Predictions of a model fitted to DFT:

According to ML-r2SCAN+U shifted to the HSE06 gap, TlFe(BO3)2 (space group P-1, triclinic) has a limiting efficiency of a 0.5-micrometre-thick solar cell based on the direct absorption spectrum of 1.7 %.

According to ML-r2SCAN shifted to the HSE06 gap, YFeZrO4 (space group Cmc21, orthorhombic) has a limiting efficiency of a 0.5-micrometre-thick solar cell based on the direct absorption spectrum of 19.8 %.

At the ML-r2SCAN+U shifted to the HSE06 gap level, GaBa2O4 (space group Imma, orthorhombic) shows a limiting efficiency of a 0.5-micrometre-thick solar cell based on the direct absorption spectrum of 6.7 %.

At the ML-r2SCAN+U shifted to the HSE06 gap level, Sr2CoF6 (space group I4/mmm) shows a limiting efficiency of a 0.5-micrometre-thick solar cell based on the direct absorption spectrum of 0.0 %.

At the ML-r2SCAN+rVV10 shifted to the HSE06 gap level, TiTa2O7 (space group P-1, triclinic) shows a limiting efficiency of a 0.5-micrometre-thick solar cell based on the direct absorption spectrum of 0.0 %.

At the ML-r2SCAN+rVV10 shifted to the HSE06 gap level, Ba2Cd2P3 (space group C2/m, monoclinic) shows a limiting efficiency of a 0.5-micrometre-thick solar cell based on the direct absorption spectrum of 20.6 %.

According to ML-r2SCAN+rVV10 shifted to the HSE06 gap, Se5H18B9S (space group P-1, triclinic) has a limiting efficiency of a 0.5-micrometre-thick solar cell based on the direct absorption spectrum of 0.1 %.

At the ML-r2SCAN shifted to the HSE06 gap level, Sr3(AsO4)2 (space group Amm2, orthorhombic) shows a limiting efficiency of a 0.5-micrometre-thick solar cell based on the direct absorption spectrum of 0.0 %.

According to ML-r2SCAN shifted to the HSE06 gap, Ba5Ti4Ge6N10O10 (space group P-3m1, trigonal) has a limiting efficiency of a 0.5-micrometre-thick solar cell based on the direct absorption spectrum of 1.9 %.

According to ML-r2SCAN+rVV10 shifted to the HSE06 gap, C14H32Gd2O28 (space group P-1, triclinic) has a limiting efficiency of a 0.5-micrometre-thick solar cell based on the direct absorption spectrum of 0.0 %.

According to ML-r2SCAN+rVV10 shifted to the HSE06 gap, K6NaOsCl12 (space group P3m1) has a limiting efficiency of a 0.5-micrometre-thick solar cell based on the direct absorption spectrum of 12.6 %.

At the ML-r2SCAN+U shifted to the HSE06 gap level, TlVW2O8 (space group P2/c) shows a limiting efficiency of a 0.5-micrometre-thick solar cell based on the direct absorption spectrum of 5.0 %.

At the ML-r2SCAN shifted to the HSE06 gap level, Sr2GaInS5 (space group P3m1, trigonal) shows a limiting efficiency of a 0.5-micrometre-thick solar cell based on the direct absorption spectrum of 12.7 %.

According to ML-r2SCAN shifted to the HSE06 gap, SrGeTiO5 (space group P21/c, monoclinic) has a limiting efficiency of a 0.5-micrometre-thick solar cell based on the direct absorption spectrum of 0.0 %.

According to ML-r2SCAN+rVV10 shifted to the HSE06 gap, NaCa2YSe4 (space group P2/m, monoclinic) has a limiting efficiency of a 0.5-micrometre-thick solar cell based on the direct absorption spectrum of 2.6 %.

At the ML-r2SCAN+rVV10 shifted to the HSE06 gap level, BaCaBeSb2 (space group Cmc21, orthorhombic) shows a limiting efficiency of a 0.5-micrometre-thick solar cell based on the direct absorption spectrum of 12.1 %.

According to ML-r2SCAN shifted to the HSE06 gap, RbHSi2O5 (space group Pnma, orthorhombic) has a limiting efficiency of a 0.5-micrometre-thick solar cell based on the direct absorption spectrum of 0.0 %.

According to ML-r2SCAN shifted to the HSE06 gap+SOC, BiMgO(AsO4) (space group P-1, triclinic) has a limiting efficiency of a 0.5-micrometre-thick solar cell based on the direct absorption spectrum of 0.0 %.

At the ML-r2SCAN shifted to the HSE06 gap level, LiHoW2O8 (space group C2/c, monoclinic) shows a limiting efficiency of a 0.5-micrometre-thick solar cell based on the direct absorption spectrum of 0.0 %.

According to ML-r2SCAN shifted to the HSE06 gap, AlPdF6 (space group P-1, triclinic) has a limiting efficiency of a 0.5-micrometre-thick solar cell based on the direct absorption spectrum of 3.3 %.

According to ML-r2SCAN+rVV10 shifted to the HSE06 gap, Fr2CrS2 (space group Ibam, orthorhombic) has a limiting efficiency of a 0.5-micrometre-thick solar cell based on the direct absorption spectrum of 10.3 %.

At the ML-r2SCAN shifted to the HSE06 gap level, CaIn2TiN4 (space group Pmn21, orthorhombic) shows a limiting efficiency of a 0.5-micrometre-thick solar cell based on the direct absorption spectrum of 4.4 %.

According to ML-r2SCAN shifted to the HSE06 gap, AuInHfS3 (space group P-1, triclinic) has a limiting efficiency of a 0.5-micrometre-thick solar cell based on the direct absorption spectrum of 19.6 %.

According to ML-r2SCAN shifted to the HSE06 gap, LaHfSbO6 (space group P312, trigonal) has a limiting efficiency of a 0.5-micrometre-thick solar cell based on the direct absorption spectrum of 0.0 %.